Machine-learning estimates, not calculations

Task: estimate the ML-estimated r2SCAN result for mobile interstitial Pd carrying total charge +4 in HfSiO4 (I41/amd) (zircon-type).
Answer: migration barrier 1.18 eV

Q: What does ML-predicted r2SCAN give for Cl hopping via vacancies in ZrO2 (P21/c) (monoclinic, on O's site, paired with a vacancy of O, charge -1)?
A: The migration energy is 2.99 eV.

Q: What does surrogate r2SCAN give for interstitial Cr diffusion in SiC (P63mc) (4H, charge +3)?
A: The long-range migration barrier is 3 eV.

Task: estimate the surrogate r2SCAN result for vacancy-mediated Y_Si (V_Si partner) in NiSi2 (Fm-3m) (fluorite-type).
Answer: migration energy 2.15 eV